Neural-network predictions for possibly hypothetical materials

* CoSiO3 (space group R-3), neutral O monovacancy (V_O), in the oxygen-rich limit: ML-r²SCAN formation energy E_f 5.86 eV